Estimated by a model fitted to DFT

We ran ML-predicted HSE06 on yttrium at an aluminum site paired with a chromium atom at an interstitial site in rhombohedral LaAlO3 and found that its binding energy for all-neutral constituents is 0.31 eV.
When substitutional S on the C site and As substituting for Si side by side in 4H-SiC (space group P63mc) is calculated with ML-estimated HSE06, the binding energy for As_Si(+1) + S_C(+1) → As_Si–S_C(+2) is -0.21 eV.
We ran estimated HSE06 on the N_O-Fe_i pair in bixbyite In2O3 and found that its binding energy (positive if they attract) (Fermi level at the host's own trapped hole's level) is -2.98 eV.
When the nearest-neighbour configuration of C substituting for Al and the Cl_i defect in wurtzite AlN is calculated with surrogate HSE06, the binding energy at E_F = the valence band's top is 0.86 eV.
When Ca occupying one Si site immediately neighbouring F occupying one O site in ZrSiO4 (space group I41/amd) is calculated with ML-estimated HSE06, the binding energy (positive if they attract) (between neutral defects) is 5.57 eV.
When one Co atom in an interstitial position adjacent to Mg at a site normally held by Sn in rutile SnO2 is calculated with estimated HSE06, the binding energy (positive if they attract) (Mg_Sn(-1) + Co_i(+2) → Mg_Sn–Co_i(+1)) is 2.94 eV.
When Be on Zr's site next to Mg on Zr's site in HfZrO4 (space group Pc) (an ordered alloy) is calculated with estimated HSE06, the binding energy (attraction positive) for Be_Zr(0) + Mg_Zr(-1) → Be_Zr–Mg_Zr(-1) is 1.53 eV.
When Zn in place of one Ge atom next to interstitial Be in diamond-cubic Ge (space group Fd-3m) is calculated with ML-predicted HSE06, the equilibrium binding energy at the valence band's top is 1.58 eV.
We ran ML-estimated HSE06 on the Cu_Ga-Sc_Ga pair in wurtzite GaN (space group P63mc) and found that its Fermi-level-dependent binding energy at mid-gap is 0.08 eV.
When Nb at a site normally held by W paired with interstitial Co at nearest-neighbour distance in 2H-WS2 (space group P63/mmc) is calculated with estimated HSE06, the Fermi-level-dependent binding energy at mid-gap is 0.59 eV.
When Ta substituting for Zr next to the Ti_Zr substitutional defect in monoclinic ZrO2 is calculated with ML-HSE06, the fixed-charge binding energy (q = 0) is 0.28 eV.
We ran ML-predicted HSE06 on Zn on Si's site next to interstitial Cr in α-quartz SiO2 and found that its neutral binding energy is 6.89 eV.
When one Ti atom in place of a host Ga atom next to La at a site normally held by Ga in zinc-blende GaP is calculated with ML-HSE06, the binding energy (positive if they attract) (La_Ga(0) + Ti_Ga(0) → La_Ga–Ti_Ga(0)) is 0.16 eV.
When titanium on the gallium site paired with yttrium replacing a gallium atom in β-Ga2O3 is calculated with estimated HSE06, the complex binding energy with E_F at the conduction band's bottom is 0.04 eV.
When Mo substituting for Ca with substitutional S on the F site as its nearest neighbour in fluorite CaF2 is calculated with ML-estimated HSE06, the defect-pair binding energy for Mo_Ca(+2) + S_F(+1) → Mo_Ca–S_F(+3) is 0.01 eV.
When a nearest-neighbor pair of a Co interstitial and Te in place of one Si atom in silicon is calculated with surrogate HSE06, the equilibrium binding energy at the valence band's top is -0.83 eV.
We ran surrogate HSE06 on fluorine at an oxygen site paired with a nitrogen atom at an interstitial site in anatase (TiO2) and found that its binding energy, neutral complex from neutral partners is 1.37 eV.
We ran ML-predicted HSE06 on the N_O-C_i complex in cubic Sc2O3 (space group Ia-3) and found that its binding energy with pair and constituents neutral is 2.55 eV.
We ran ML-predicted HSE06 on a single Al atom replacing In with S occupying one P site as its nearest neighbour in ZB InP and found that its binding energy of the neutral pair is -0.06 eV.
When W on B's site next to interstitial Co in cubic BAs (space group F-43m) is calculated with estimated HSE06, the binding energy for E_F pinned at the valence band's top is -1.14 eV.
When the F_Se-Mo_Zn pair in zinc-blende ZnSe is calculated with surrogate HSE06, the equilibrium binding energy at the conduction band's bottom is 0.94 eV.
We ran ML-estimated HSE06 on a La_Al substitution next to a Se_As substitution in B3 AlAs and found that its neutral-state association energy is 0.26 eV.
We ran surrogate HSE06 on Sc on Al's site next to interstitial Cu in theta-Al2O3 and found that its association energy for Sc_Al(0) + Cu_i(+3) → Sc_Al–Cu_i(+3) is 0.12 eV.
When C substituting for Zn in the first coordination shell of Na substituting for Zn in wurtzite ZnO is calculated with estimated HSE06, the complex binding energy, C_Zn(+2) + Na_Zn(-1) → C_Zn–Na_Zn(+1) is 1.41 eV.